Machine-learning estimates for possibly hypothetical materials

| crystal | space group | method | result |
|---|---|---|---|
| YAl<sub>2</sub>Zn<sub>9</sub> | I4<sub>1</sub>/amd | ML-r²SCAN | ε<sub>2</sub>^inter(1 eV) 60 |
| Ba<sub>3</sub>Mn<sub>2</sub>O<sub>6</sub> | P1 | ML-r²SCAN+U+rVV10 | largest atom-resolved magnetic moment 3.37 μB |
| LiP<sub>4</sub>N<sub>7</sub> | C2/c | ML-r²SCAN | e⁻ polaron eff. mass 1.27 m0 |
| CaKAu<sub>2</sub> | P4/mmm | ML-r²SCAN | ε<sub>2</sub>^inter(1.5 eV) 3.83 |
| Ge2TeS | P21/m | ML-r²SCAN+rVV10 shifted to the HSE06 gap | direct absorption edge (α = 1 μm⁻¹) 1.10 eV |
| Ba<sub>5</sub>Y<sub>2</sub>PtO<sub>10</sub> | C2/m | ML-r²SCAN | predicted lowest direct energy gap with spin–orbit effects 2.78 eV |
| CrPdAl3 | P21/m | ML-r²SCAN | rms electron group velocity at E<sub>F</sub> 4.55 ×10⁵ m/s |
| InGaO<sub>3</sub> (10-12)/Rb<sub>2</sub>PtC<sub>2</sub> (11-20) | - | ML-r²SCAN+rVV10 with HSE06 band edges | barrier height for electrons going from the substrate to the film -1.53 eV |
| AlPtZn<sub>2</sub> | P4/mmm | ML-r²SCAN | ε<sub>2</sub>^inter(2 eV) 18.3 |
| LiBr (100) on top of Ag<sub>2</sub>SO<sub>4</sub> (011) | - | ML-r²SCAN+rVV10 | minimum atom–atom distance between film and substrate 1.96 Å |
| MnP<sub>7</sub> | P2<sub>1</sub>/c | ML-r²SCAN shifted to the HSE06 gap | Δn at 589 nm 0.40 |
| BaCr<sub>5</sub>Fe<sub>3</sub>Ni<sub>8</sub>As<sub>3</sub> | R3m | ML-r²SCAN | reflectance at 633 nm 53.9 % |